Estimated by a model fitted to DFT

film of orthorhombic ZrGe₂ (001) on hexagonal Hf₅Ge₃ (101̄0) | ML-r2SCAN+rVV10 | work of separation: 3.32 J/m²
Cmcm ScSi(010) on P6422 TaSi2(0001) | ML-r2SCAN+rVV10 | work of separation: 3.2 J/m²
film of SiO₂ (101) (P4₁2₁2) on rhombohedral ZnPdF₆ (0001) | ML-r2SCAN+rVV10 | work of separation: 1.4 J/m²
I4/mcm Ta2Ni(101) on Pnma TiB(101) | ML-r2SCAN+rVV10 | work of separation: 5.41 J/m²
film of tetragonal Hf₃Ge₂ (111) on cubic LuMg (100) | ML-r2SCAN+rVV10 | work of separation: 2.95 J/m²
Fm-3m SrF2(111) on P-3m1 SrMg2Bi2(0001) | ML-r2SCAN+rVV10 | work of separation: 0.64 J/m²
film of body-centered tetragonal In (001) on chalcopyrite AgGaTe₂ (101) | ML-r2SCAN+rVV10 (remark: this method failed a lab check: work of separation) | work of separation: 0.72 J/m²
film of pyrite-type PdAs₂ (100) on orthorhombic Rh₂S₃ (100) | ML-r2SCAN+rVV10 (remark: this method failed a lab check: work of separation) | work of separation: 1.64 J/m²
film of hexagonal WC (112̄0) on monoclinic NbTe₂ (201̄) | ML-r2SCAN+rVV10 | work of separation: 1.42 J/m²
film of hexagonal Ti (0001) on hexagonal YB₂ (101̄1) | ML-r2SCAN+rVV10 | work of separation: 3.56 J/m²
Pnma LaFeO3(100) on Cmc21 Bi2SiO5(110) | ML-r2SCAN+rVV10 | work of separation: 1.4 J/m²
film of A15 Nb₃Au (111) on bcc Li (111) | ML-r2SCAN+rVV10 | work of separation: 2.26 J/m²
film of L12 HfIr₃ (100) on monoclinic Pt₃Si (110) | ML-r2SCAN+rVV10 | work of separation: 4.95 J/m²
film of hexagonal Ti₂GaC (0001) on tetragonal Nb₄N₅ (100) | ML-r2SCAN+rVV10 | work of separation: 4.18 J/m²
Fm-3m Pd(111) on P63/mmc TaS2(0001) | ML-r2SCAN+rVV10 | work of separation: 1.8 J/m²
film of cubic TbHg (110) on monoclinic LuTaO₄ (010) | ML-r2SCAN+rVV10 (remark: this method failed a lab check: work of separation) | work of separation: 1.17 J/m²